Machine-learning estimates, not calculations

Within estimated r2SCAN+rVV10, Hf₅Ge₃(0001) on top of tantalum diarsenide (201̄) is found to have a work of separation of 2.82 J/m².